Calculated results with some random noise added

Calculations on an O self-interstitial adjacent to an O self-interstitial in alpha-aluminium oxide with approximate HSE yield a (2-/0) level relative to the valence band maximum of 4.01 eV.
With approximate HSE, we obtain for a Sr-for-Hf substitution adjacent to a Ta-for-Hf substitution in HZO (HfZrO₄) (Pc, #7) (ordered alloy) (remark: the host may rearrange around Sr_Hf–Ta_Hf(+1)) a binding energy of the complex for Sr(Hf)[0] + Ta(Hf)[+] → (Sr(Hf)–Ta(Hf))[+] (positive if bound) of 0.55 eV.
With approximate HSE, we obtain for an Al-for-Y substitution adjacent to a H interstitial defect in cubic yttrium(III) oxide a binding energy of the complex for Fermi level at the host's own trapped hole's level (positive if bound) of 0.78 eV.
With approximate HSE, we obtain for B on C's site next to Be on Si's site in 4H-SiC (P63mc) (remark: B_C–Be_Si(+3) can rearrange into a lower defect; B_C–Be_Si can rearrange into a lower defect) a binding energy of the complex for B(C)[+] + Be(Si)[0] + 2 h⁺ → (B(C)–Be(Si))[3+] (positive if bound) of 3.01 eV.
With approximate HSE, we obtain for W on Hf's site in HfO2 (Pca21) a (-/0) level relative to the valence band maximum of 4.77 eV.
Calculations on a B-for-Al substitution adjacent to a N vacancy in w-aluminum nitride with approximate HSE (remark: B_Al–v_N(-3) can rearrange into a lower defect; B_Al–v_N can rearrange into a lower defect) yield a (3-/-) level's depth below the conduction band minimum of 0.19 eV.
Calculations on Al on Si's site next to a vacancy of Si in diamond cubic Si (Fd-3m) with approximate HSE yield a binding energy of the complex for neutral pair from neutral constituents (positive if bound) of 1.22 eV.
With approximate HSE, we obtain for Ca on Ga's site next to Cl on O's site in β-Ga2O3 (C2/m) a (0/+) level relative to the valence band maximum of -0.07 eV.
Calculations on an O vacancy in α-quartz silicon dioxide (P3₂21, #154) with approximate HSE yield a (-/0) level relative to the valence band maximum of 7.78 eV.
With approximate HSE, we obtain for a Sc-for-Ga substitution adjacent to a Be interstitial defect in wurtzite gallium(III) nitride (P6₃mc, #186) (remark: at or just beyond a band edge in HSE06) a (+/2+) level relative to the valence band maximum of 2.97 eV.